Estimates for ideal, clean interfaces

P4/mmm MnIr(101) on R3m InSe(0001) / estimated r2SCAN+rVV10 (remark: this method failed a lab check: work of separation) / work of interfacial separation: 1 J/m^2
orthorhombic ZrGeTe4(010)/orthorhombic SnS(100) interface / estimated r2SCAN+rVV10 / work of interfacial separation: 0.2 J/m^2
cubic YPd3(111)/rhombohedral Ga2O3(0001) interface / estimated r2SCAN+rVV10 (remark: this method failed a lab check: work of separation) / work of interfacial separation: 2 J/m^2
TiN(001) on Zr-ended Zr2SnC(0001) (211 MAX structure) / estimated r2SCAN+rVV10 (remark: this method has passed no lab check, and failed one on pairs that react) / work of separation (WoS): 3.1 J/m^2
cubic ScSe(100)/delafossite PtCoO2(01-12) interface / estimated r2SCAN+rVV10 / work of interfacial separation: 2.6 J/m^2
AlB2-type YSi2(11-20)/hexagonal Pd2Ge(10-10) interface / estimated r2SCAN+rVV10 / work of interfacial separation: 2.3 J/m^2
fcc Ag(111)/tetragonal PrOI(001) interface / estimated r2SCAN+rVV10 (remark: this method failed a lab check: work of separation) / work of interfacial separation: 0.3 J/m^2
Fd-3m ZnGa2O4(110) on Fddd Ag2SO4(011) / estimated r2SCAN+rVV10 / work of interfacial separation: 1.1 J/m^2
cubic ScPt3(110)/perovskite GdScO3(001) interface / estimated r2SCAN+rVV10 (remark: this method failed a lab check: work of separation) / work of interfacial separation: 2.3 J/m^2
hexagonal AlB2(10-11)/cubic Y2O3(110) interface / estimated r2SCAN+rVV10 (remark: this method failed a lab check: work of separation) / work of interfacial separation: 1.4 J/m^2
bcc Mo(110)/tetragonal ZrH2(101) interface / estimated r2SCAN+rVV10 / work of interfacial separation: 3.4 J/m^2
tetragonal Hf5Te4(110)/α-CdP2(100) interface / estimated r2SCAN+rVV10 (remark: this method failed a lab check: work of separation) / work of interfacial separation: 0.8 J/m^2
trigonal PtSe2(0001)/fcc Pt(111) interface / estimated r2SCAN+rVV10 / work of interfacial separation: 1.6 J/m^2
Pnma CaH2(001) on P-3m1 Cs2PtC2(10-10) / estimated r2SCAN+rVV10 / work of interfacial separation: 0.5 J/m^2
bcc W(110)/AuCu3-type TmIn3(110) interface / estimated r2SCAN+rVV10 / work of interfacial separation: 3.1 J/m^2
fcc Au(111)/cubic LaRh2(100) interface / estimated r2SCAN+rVV10 / work of interfacial separation: 2.8 J/m^2
Cmcm HfGe2(021) on P63/mmc Ti(0001) / estimated r2SCAN+rVV10 / work of interfacial separation: 3.7 J/m^2
I4/mmm NbPd3(112) on Immm Li2PdO2(011) / estimated r2SCAN+rVV10 (remark: this method failed a lab check: work of separation) / work of interfacial separation: 1.8 J/m^2
cubic Rb2PtCl6(110)/cubic ZnSe(110) interface / estimated r2SCAN+rVV10 / work of interfacial separation: 0.2 J/m^2
I4/mcm Cr5B3(001) on Cmc21 Rb2Se3(010) / estimated r2SCAN+rVV10 (remark: this method failed a lab check: work of separation) / work of interfacial separation: 2.5 J/m^2
P4/mmm MnPt(001) on Pnma SrHfO3(010) / estimated r2SCAN+rVV10 (remark: this method failed a lab check: work of separation) / work of interfacial separation: 1.7 J/m^2
Pm-3m AuZn(110) on R-3m RbDyO2(10-14) / estimated r2SCAN+rVV10 (remark: this method failed a lab check: work of separation) / work of interfacial separation: 0.9 J/m^2
cubic CdSe(110)/tetragonal Ba3SiO5(112) interface / estimated r2SCAN+rVV10 / work of interfacial separation: 0.7 J/m^2
hexagonal Co(10-10)/cubic LaRu2(111) interface / estimated r2SCAN+rVV10 / work of interfacial separation: 3 J/m^2